Estimated by a model fitted to DFT

Crystal; Method; Remark; Ideal work of separation [J/m²]
P63/mmc Ti2AlN(0001) on R-3c LaCuO3(11-20); ML-estimated r²SCAN+rVV10; -; 7.27
I4/mmm La2BiO2(103) on Fm-3m DyH2(111); ML-estimated r²SCAN+rVV10; -; 1.12
Fm-3m Na2Te(110) on P2/c InTaO4(010); ML-estimated r²SCAN+rVV10; -; 1.01
tetragonal NbPd₃ (101) covered by tetragonal Mo₅Si₃ (101); ML-estimated r²SCAN+rVV10; -; 4.74
tetragonal Ba₂HfS₄ (110) covered by tetragonal AgGaS₂ (110); ML-estimated r²SCAN+rVV10; -; 0.53
tetragonal AlInAs₂ (100) [zincblende (110)] covered by tetragonal Sn (101); ML-estimated r²SCAN+rVV10; this method failed a lab check: work of separation; 0.82
tetragonal Fe₂B (101) covered by face-centered cubic Pd (111); ML-estimated r²SCAN+rVV10; -; 3.94
cubic Rb₂Te (111) covered by monoclinic Co₂Al₉ (101); ML-estimated r²SCAN+rVV10; this method failed a lab check: work of separation; 0.65
P63/mmc RhTe(10-10) on I4/mmm Ba2PbO4(001); ML-estimated r²SCAN+rVV10; this method failed a lab check: work of separation; 0.52
Fm-3m VN(100) on P63/mmc CuScO2(11-20); ML-estimated r²SCAN+rVV10; this method failed a lab check: work of separation; 1.28
tetragonal Hf₂Ge (101) covered by anti-ThCr2Si2-type Gd₂BiO₂ (103); ML-estimated r²SCAN+rVV10; -; 2.04
tetragonal AgInS₂ (101) covered by orthorhombic Fe₃C (010); ML-estimated r²SCAN+rVV10; this method failed a lab check: work of separation; 2.48